Surrogate-model predictions for known or invented materials (not first-principles results):

When a fluorine interstitial defect (Fᵢ) in HgMg₂Te₃ (I-4m2, No. 119) is calculated with an ML model of the study of a defect (r2SCAN+rVV10, against HSE06's band edges) (remark: further charges may be stable), the defect formation enthalpy at mid-gap EF under the growth conditions most favourable to the defect is 1.1 eV.
We ran ML-r2SCAN on a-Co₄₄Nb₂₆Ta₁₇Y₁₃ (remark: a learned potential made the glass) and found that its formation energy per atom (E_form) is 0.1 eV/atom.
We ran ML-r2SCAN on Y₂PdZn (Fdd2, No. 43) and found that its plasma frequency is 2.5 eV.
We ran ML-r2SCAN+rVV10 with HSE06 band edges on TiAl(101) on top of Ca-terminated orthorhombic perovskite-structured CaSnO₃(010) and found that its n-SBH is 0.0 eV.
When Ca₂YNbO₆ (P2₁/c, No. 14) is calculated with ML-HSE06, the electronic contribution to the dielectric constant is 4.0.
We ran ML-r2SCAN+U on the (111) surface of TiNbSbO6 (P21/c) (from the bulk band edges) and found that its IP is 7.1 eV.
We ran ML-r2SCAN on Ba₃Se₁₁ (Immm, No. 71) and found that its estimated energy band gap is 0.2 eV.
When the Sr₀.₅Ba₀.₅TiO₃/SrTi₀.₇₅Zr₀.₂₅O₃ interface (substrate: Ba₀.₅Pb₀.₅Zr₀.₅Ge₀.₅O₃(001)) is calculated with an ML model of a dielectric-dependent hybrid with spin–orbit coupling (remark: this method failed a lab check), the valence band offset Ev(first layer) − Ev(second layer) is 0.3 eV.
When SiGe₃ covered by Nb₂Ba₂O₇ is calculated with ML-r2SCAN with hybrid band edges (remark: a learned potential made the glass; this method failed a lab check), the CBO (insulator relative to the semiconductor) is 1.8 eV.
We ran ML-r2SCAN on Zr in dilute solid solution in bcc Ta and found that its enthalpy of dissolution of the solute from its elemental form is 0.7 eV.
We ran ML-r2SCAN on Be4Ga3Cu3Ge2 (Amm2) and found that its plasma frequency is 5.9 eV.
We ran ML-HSE06 on the Fr₂CdSiSe₄ (120) surface (Pmn2₁, No. 31) (from the bulk band edges) and found that its IP is 4.7 eV.
When SrLiTa2Ir2 (P63/mmc) is calculated with ML-r2SCAN, the estimated energy band gap is 0.0 eV.
When melt-quenched amorphous Si₀.₆₁Sr₀.₃₂Ta₀.₀₇O₀.₉₈₆N₀.₄₈₆ is calculated with ML-r2SCAN (remark: a learned potential made the glass), the formation energy per atom (ΔEf) is -2.4 eV/atom.
We ran ML-r2SCAN on a-Ni₇₇B₇P₈As₈ (remark: a learned potential made the glass) and found that its formation energy per atom (E_form) is -0.2 eV/atom.
We ran ML-r2SCAN on Mo3Sb (Pm-3n) (remark: without LO-TO splitting) and found that its highest optical phonon frequency at Γ is 245 cm⁻¹.
We ran ML-r2SCAN+rVV10 on monolayer antimonene in contact with Ti(0001) and found that its rigid work of separation is 2.2 J/m2.
When amorphous Hf47Ti30Al12La11 oxide is calculated with ML-r2SCAN (remark: a learned potential made the glass), the low-frequency dielectric constant is 21.
We ran ML-r2SCAN+rVV10 on C₁₁H₈IN₃O₂ (P-1, No. 2) and found that its E_f is 0.0 eV/atom.
When Cd₃Al₂Ti₃O₁₂ (P1, No. 1) is calculated with ML-r2SCANh (remark: without LO-TO splitting), the highest optical phonon frequency at Γ is 819 cm⁻¹.
We ran ML-r2SCAN+rVV10 with HSE06 band edges on R-3m Sb(0001) on Fm-3m KI(100) (remark: this method failed a lab check) and found that its n-SBH is 2.8 eV.
We ran ML-r2SCAN on Ag₆Sn (R-3, No. 148) and found that its plasma frequency is 6.7 eV.
We ran ML-r2SCAN on ZnCuRh5SeS2 (P-4m2) (remark: without LO-TO splitting) and found that its highest optical phonon frequency at Γ is 357 cm⁻¹.
We ran ML-r2SCAN on a Pt₃Ba gate electrode on SiO₂ (remark: a learned potential made the glass; this method failed a lab check) and found that its effective work function is 3.1 eV.